Surrogate-model predictions for real and hypothetical materials (not first-principles results):

With ML-DFT-r2SCAN, we obtain for a (0001)-oriented surface of NaBe4AsO7 [#186] (from the bulk band edges) an ionization potential of 5.98 eV.